# Approximate values from a learned model for known or invented materials (not calculations)

Calculations on cubic SrY$_3$Tl$_5$V$_6$Ir(201) [Pm$\bar{3}$, No. 200] with ML-DFT (r2SCAN) yield a WF of 3.48 eV.